Machine-learning estimates, not calculations

## Pbcn V2C(110) on Cmcm HfGe2(010)
ML-r2SCAN+rVV10 results
W$_{sep}$: 4.1 J m⁻²

## Im-3m Fe(110) on P21212 Pd7Se4(100)
ML-r2SCAN+rVV10 results
W$_{sep}$: 3 J m⁻²

## F-43m AgI (110) grown on P-4m2 InGaP$_{2}$ (100) [zincblende (110)]
ML-r2SCAN+rVV10 results
W$_{sep}$: 0.5 J m⁻²

## Fm-3m Ag (110) grown on Fm-3m Al (110)
ML-r2SCAN+rVV10 results
W$_{sep}$: 2.5 J m⁻²